Surrogate-model predictions

compound; case; method; binding energy (positive if they attract) (W_Hf(0) + Fe_i(0) → W_Hf–Fe_i(0)) [eV]
monoclinic HfO2; tungsten substituting for hafnium paired with an extra, interstitial iron atom; ML-predicted HSE06; 0.42